ML estimates for real and hypothetical materials (not first-principles results)

Within ML-DD-RSH-CAM, a N vacancy in CuC2N3 (copper(I) dicyanamide) (space group Cmcm) (remark: further charges may be stable) is found to have a donor level (+/0) above Ev of 2.71 eV.
A C-for-N substitution in ordered Ga0.75Al0.25N (space group P-43m) was studied in ML-HSE06 (remark: further charges may be stable), where its donor level (+/0) above Ev equals 0.40 eV.
Within ML-r2SCAN with HSE06 band edges, interstitial O in Gd3CuAgBi3O12 (space group P-1) (remark: further charges may be stable) is found to have a donor level (+/0) above Ev of 0.59 eV.
Within ML-HSE06, a N-for-O substitution in ordered Mg0.5Zn0.5O (space group Pmc21) (remark: further charges may be stable) is found to have a donor level (+/0) above Ev of 0.75 eV.
Within ML-r2SCAN with HSE06 band edges, a Tb-for-Ba substitution in Mg5BaAs4 (space group P-3m1) (remark: further charges may be stable; 4f levels left out) is found to have a donor level (+/0) above Ev of 1.38 eV.
Within ML-HSE06, a Ge-for-Sm substitution in SmN (samarium(III) nitride) (space group Fm-3m) (remark: further charges may be stable; 4f levels left out) is found to have a donor level (+/0) above Ev of 0.58 eV.
Within ML-r2SCAN with HSE06 band edges, an Al-for-Mg substitution in Zr5Mg2Sr2Ge3O20 (space group P1) (remark: further charges may be stable) is found to have a donor level (+/0) above Ev of 4.93 eV.
A N vacancy in ordered Sc0.25Ga0.75N (space group Cm) was studied in ML-DD-RSH-CAM (remark: further charges may be stable), where its donor level (+/0) above Ev equals 3.24 eV.
Within ML-HSE06, a Mg-on-Te antisite defect in MgTe (magnesium telluride) (space group P63mc) (remark: further charges may be stable) is found to have a donor level (+/0) above Ev of 2.00 eV.
Within ML-HSE06, interstitial Hf in KYHf3CN4 (space group P63mc) (remark: further charges may be stable) is found to have a donor level (+/0) above Ev of 1.31 eV.
A Si-for-Ga substitution in Ga2Sr3O6 (space group I4/mmm) was studied in ML-r2SCAN with HSE06 band edges (remark: further charges may be stable), where its donor level (+/0) above Ev equals 2.81 eV.
Within ML-HSE06, a Tb-for-Pb substitution in PbO (plumbous oxide) (space group P4/nmm) (remark: further charges may be stable; 4f levels left out) is found to have a donor level (+/0) above Ev of 1.91 eV.
Within ML-r2SCAN with HSE06 band edges, Li on Cd's site in Cd3ZnS4 (space group P-43m) (remark: further charges may be stable) is found to have a donor level (+/0) above Ev of 0.21 eV.
N on S's site in Gd2HgS4 (space group I-42d) was studied in ML-r2SCAN+rVV10 with HSE06 band edges (remark: further charges may be stable), where its donor level (+/0) above Ev equals 0.74 eV.
An interstitial H atom in V2Te2O9 (space group P21/c) was studied in ML-DD-RSH-CAM (remark: further charges may be stable), where its donor level (+/0) above Ev equals 1.72 eV.
O vacancy in SnTa2O6 (space group Pnma) was studied in ML-r2SCAN with HSE06 band edges (remark: further charges may be stable), where its donor level (+/0) above Ev equals 2.14 eV.
An O interstitial in Ca5Ge3O11 (space group P-1) was studied in ML-r2SCAN with HSE06 band edges (remark: further charges may be stable), where its donor level (+/0) above Ev equals 0.85 eV.
Within ML-HSE06, a Zr-for-La substitution in LaGaO3 (lanthanum gallium oxide) (space group R-3c) (remark: further charges may be stable) is found to have a donor level (+/0) above Ev of 4.82 eV.
Within ML-r2SCAN+rVV10 with HSE06 band edges, a F-for-Te substitution in InAgGeTe4 (space group I-4) (remark: further charges may be stable) is found to have a donor level (+/0) above Ev of 0.58 eV.
Ba on P's site in BaP2 (space group Pc) was studied in ML-HSE06 (remark: further charges may be stable), where its donor level (+/0) above Ev equals 0.90 eV.
Within ML-r2SCAN with HSE06 band edges, a Mo-for-vanadium substitution in Sr2V2O7 (distrontium divanadate) (space group C2/m) (remark: further charges may be stable) is found to have a donor level (+/0) above Ev of 3.80 eV.
Interstitial O in SrCa2O3 (space group Fddd) was studied in ML-HSE06 (remark: further charges may be stable), where its donor level (+/0) above Ev equals 0.30 eV.
Within ML-HSE06, a Pt-for-Cd substitution in wurtz-kesterite SnCdAg2S4 (remark: further charges may be stable) is found to have a donor level (+/0) above Ev of 0.43 eV.
Within ML-HSE06, Zr on Bi's site in Ti2Ni2AlBi (space group I-42d) (remark: further charges may be stable) is found to have a donor level (+/0) above Ev of 0.08 eV.